Estimated by a model fitted to DFT

ZB gallium monoarsenide, nitrogen at an interstitial site complexed with a substitutional indium impurity at the gallium site
functional: surrogate HSE
binding energy (positive if they attract) (between neutral defects): 0.09 eV

InGaZnO4 (P2/m), interstitial Fe next to interstitial Mn, an ordered alloy
functional: ML-estimated HSE
binding energy (positive if they attract) (Fe_i(0) + Mn_i(0) → Fe_i–Mn_i(0)): 0.51 eV

fluorite calcium difluoride, substitutional zinc impurity at the calcium site complexed with a substitutional carbon impurity at the calcium site
functional: ML-HSE
remark: shallow levels aren't counted
transition level above valence band (-2/-3): 7.65 eV

rhombohedral perovskite lanthanum aluminium oxide, chromium at an interstitial site complexed with a substitutional hafnium impurity at the aluminum site
functional: surrogate HSE
remark: shallow levels aren't counted
transition level above valence band (+5/+4): 0.47 eV